According to ML-HSE06, monoclinic NaTeCl4O (P2/m) has an estimated band gap of 1.26 eV.
At the ML-r2SCAN with HSE06's shift level, amorphous Zn69Cu20Zr11 oxide (remark: a learned potential made the glass; this method failed a lab check) shows an estimated Tauc gap of 2.84 eV.
According to ML-r2SCAN on a learned potential's paths, magnesium interstitial migration in tetragonal MgNb5V (P4/mmm) (path: the easiest) has a migration barrier of 0.18 eV.
According to ML-r²SCAN, monoclinic ScZn3Cu3P (C2) has a formation energy of -0.31 eV per atom.
According to ML-r²SCAN, rhombohedral Ba3Lu4Cl2O9 (R3m) (T = 300 K) has an isotopically pure lattice thermal conductivity of 2.07 W/(m K).
At the ML-r²SCAN level, triclinic La2ZnSiO6 (P-1) shows an estimated band gap of 4.30 eV.
According to ML-r2SCAN+rVV10, amorphous As32Sb27Se41 (remark: a learned potential made the glass) has a density of 5.07 g/cm³.
According to ML-HSE06 + spin-orbit coupling, the interface of Si1−xGex (x = 0.25) with AlxGa1−xAs (x = 0.25) grown on Si(110) (remark: this method failed a lab check) has a hole barrier from the first layer into the second of -0.10 eV.
According to ML-r2SCAN with HSE06's shift, amorphous 37SiO2–37ZrO2–26BaO (mol%) (remark: a learned potential made the glass; this method failed a lab check) has an estimated Tauc gap of 5.59 eV.
At the ML-r²SCAN level, Fe at infinite dilution in cubic iridium (Fm-3m) shows a heat of solution from its element of -0.38 eV.
At the ML-r2SCAN+rVV10 level, Cs2NaPa3S8 (R3) shows a plasma frequency of 0.27 eV.
At the ML-r²SCAN level, a-ZrO2 with a LuGa overlayer (remark: a learned potential made the glass) shows a unrelaxed work of separation of 3.72 J/m².
According to ML-r²SCAN, K in Ni at 450 K has a free energy of segregation to grain boundaries of -2.03 eV.
At the ML-r2SCAN+rVV10 level, Rb2CaGeTe4 (I-42m) shows an estimated band gap of 1.05 eV.
According to ML-r2SCAN+rVV10 with HSE06 band edges, the Pnma NiGe(101)/P4/nmm SnO(001) interface (remark: this method failed a lab check) has an electron barrier of -0.19 eV.
According to ML-r2SCAN+rVV10, amorphous As25Si18Te57 (remark: a learned potential made the glass) has a Young's modulus of 18.3 GPa.